Surrogate-model predictions for possibly hypothetical materials (not simulated directly)

We ran ML-r2SCAN with HSE06's shift on glassy Si$_{0.6}$Ca$_{0.4}$O$_{1.39}$N$_{0.14}$ (remark: a learned potential made the glass; this method failed a lab check) and found that its predicted Tauc gap is 5.92 eV.

We ran ML-r2SCAN with HSE06's shift on glassy Se$_{35}$Te$_{27}$Sb$_{24}$Sn$_{14}$ (remark: a learned potential made the glass; this method failed a lab check) and found that its predicted Tauc gap is 0.78 eV.

When glassy S$_{37}$Se$_{35}$As$_{22}$Te$_6$ is calculated with ML-r2SCAN with HSE06's shift (remark: a learned potential made the glass; this method failed a lab check), the predicted Tauc gap is 1.54 eV.

We ran ML-r2SCAN with HSE06's shift on amorphous As44Ga29Se27 (remark: a learned potential made the glass; this method failed a lab check) and found that its predicted Tauc gap is 1.20 eV.

We ran ML-r2SCAN with HSE06's shift on glassy Nb$_2$O$_5$-HfO$_2$-MgO (molar ratio 37:37:26) (remark: a learned potential made the glass; this method failed a lab check) and found that its predicted Tauc gap is 4.34 eV.

When glassy HfO$_2$-ZrO$_2$-Y$_2$O$_3$ (molar ratio 75.6:20.7:3.6) is calculated with ML-r2SCAN with HSE06's shift (remark: a learned potential made the glass; this method failed a lab check), the predicted Tauc gap is 5.33 eV.

We ran ML-r2SCAN with HSE06's shift on glassy PbO-BaO-TeO$_2$-Bi$_2$O$_3$ (molar ratio 50:21.7:19.6:8.7) (remark: a learned potential made the glass; this method failed a lab check) and found that its predicted Tauc gap is 2.88 eV.

We ran ML-r2SCAN with HSE06's shift on glassy P$_{65}$In$_{20}$Ge$_{15}$ (remark: a learned potential made the glass; this method failed a lab check) and found that its predicted Tauc gap is 1.70 eV.

We ran ML-r2SCAN with HSE06's shift on glassy Te$_{49}$La$_{31}$Si$_{11}$Sn$_9$ (remark: a learned potential made the glass; this method failed a lab check) and found that its predicted Tauc gap is 1.51 eV.

We ran ML-r2SCAN with HSE06's shift on glassy Sc$_2$O$_3$-doped HfO$_2$ (7 mol% Sc$_2$O$_3$) (remark: a learned potential made the glass; this method failed a lab check) and found that its predicted Tauc gap is 5.47 eV.

We ran ML-r2SCAN with HSE06's shift on glassy Te$_{70}$Si$_{16}$Ge$_8$As$_6$ (remark: a learned potential made the glass; this method failed a lab check) and found that its predicted Tauc gap is 0.80 eV.

We ran ML-r2SCAN with HSE06's shift on glassy As$_{44}$B$_{30}$Si$_{26}$ (remark: a learned potential made the glass; this method failed a lab check) and found that its predicted Tauc gap is 1.53 eV.

We ran ML-r2SCAN with HSE06's shift on amorphous Ba22Sb52S26 (remark: a learned potential made the glass; this method failed a lab check) and found that its predicted Tauc gap is 0.99 eV.

We ran ML-r2SCAN with HSE06's shift on glassy GeO$_2$-TeO$_2$ (44 mol% TeO$_2$, balance GeO$_2$) (remark: a learned potential made the glass; this method failed a lab check) and found that its predicted Tauc gap is 3.99 eV.

When glassy Ta$_2$O$_5$-SiO$_2$-Bi$_2$O$_3$ (molar ratio 36.6:50.7:12.7) is calculated with ML-r2SCAN with HSE06's shift (remark: a learned potential made the glass; this method failed a lab check), the predicted Tauc gap is 4.67 eV.

We ran ML-r2SCAN with HSE06's shift on amorphous Lu55Ge45 oxynitride with 28% N (remark: a learned potential made the glass; this method failed a lab check) and found that its predicted Tauc gap is 3.73 eV.

We ran ML-r2SCAN with HSE06's shift on glassy Si$_{0.74}$P$_{0.19}$B$_{0.07}$O$_{0.92}$N$_{0.76}$ (remark: a learned potential made the glass; this method failed a lab check) and found that its predicted Tauc gap is 5.21 eV.

We ran ML-r2SCAN with HSE06's shift on glassy ZrO$_2$-La$_2$O$_3$-GeO$_2$ (molar ratio 76.9:9.9:13.2) (remark: a learned potential made the glass; this method failed a lab check) and found that its predicted Tauc gap is 5.20 eV.

We ran ML-r2SCAN with HSE06's shift on glassy Hf$_{0.94}$P$_{0.06}$O$_{0.99}$N$_{0.69}$ (remark: a learned potential made the glass; this method failed a lab check) and found that its predicted Tauc gap is 3.45 eV.

When glassy Sc$_2$O$_3$-TeO$_2$-La$_2$O$_3$ (molar ratio 61.5:36.1:2.5) is calculated with ML-r2SCAN with HSE06's shift (remark: a learned potential made the glass; this method failed a lab check), the predicted Tauc gap is 4.19 eV.

When glassy Te$_{56}$Ge$_{27}$Si$_{17}$ is calculated with ML-r2SCAN with HSE06's shift (remark: a learned potential made the glass; this method failed a lab check), the predicted Tauc gap is 0.70 eV.

We ran ML-r2SCAN with HSE06's shift on amorphous Y63Si15Hf11La11 oxide (remark: a learned potential made the glass; this method failed a lab check) and found that its predicted Tauc gap is 5.58 eV.

We ran ML-r2SCAN with HSE06's shift on glassy Si$_{0.62}$Al$_{0.38}$O$_{1.53}$N$_{0.19}$ (remark: a learned potential made the glass; this method failed a lab check) and found that its predicted Tauc gap is 6.04 eV.

We ran ML-r2SCAN with HSE06's shift on glassy Si$_{0.43}$Ca$_{0.44}$Ba$_{0.13}$O$_{0.7}$N$_{0.49}$ (remark: a learned potential made the glass; this method failed a lab check) and found that its predicted Tauc gap is 4.03 eV.

We ran ML-r2SCAN with HSE06's shift on glassy Se$_{48}$Ge$_{44}$P$_8$ (remark: a learned potential made the glass; this method failed a lab check) and found that its predicted Tauc gap is 0.89 eV.

When glassy ZrO$_2$-SnO$_2$-Bi$_2$O$_3$-La$_2$O$_3$ (molar ratio 56.8:24.9:10.7:7.7) is calculated with ML-r2SCAN with HSE06's shift (remark: a learned potential made the glass; this method failed a lab check), the predicted Tauc gap is 3.99 eV.

We ran ML-r2SCAN with HSE06's shift on glassy Y$_2$O$_3$/B$_2$O$_3$-doped SiO$_2$ (5.5 mol% Y$_2$O$_3$ and 5 mol% B$_2$O$_3$) (remark: a learned potential made the glass; this method failed a lab check) and found that its predicted Tauc gap is 6.89 eV.

We ran ML-r2SCAN with HSE06's shift on glassy ZrO$_2$-La$_2$O$_3$-TiO$_2$-MgO (molar ratio 65.2:12.4:18:4.5) (remark: a learned potential made the glass; this method failed a lab check) and found that its predicted Tauc gap is 4.60 eV.

When glassy Lu$_2$O$_3$-doped Al$_2$O$_3$ (20 mol% Lu$_2$O$_3$) is calculated with ML-r2SCAN with HSE06's shift (remark: a learned potential made the glass; this method failed a lab check), the predicted Tauc gap is 5.64 eV.

When amorphous Si7Te85Se8 is calculated with ML-r2SCAN with HSE06's shift (remark: a learned potential made the glass; this method failed a lab check), the predicted Tauc gap is 0.58 eV.

We ran ML-r2SCAN with HSE06's shift on glassy ZrO$_2$-Y$_2$O$_3$-TeO$_2$ (molar ratio 82:9.3:8.7) (remark: a learned potential made the glass; this method failed a lab check) and found that its predicted Tauc gap is 4.60 eV.

We ran ML-r2SCAN with HSE06's shift on amorphous Si62K21B17 oxide (remark: a learned potential made the glass; this method failed a lab check) and found that its predicted Tauc gap is 6.77 eV.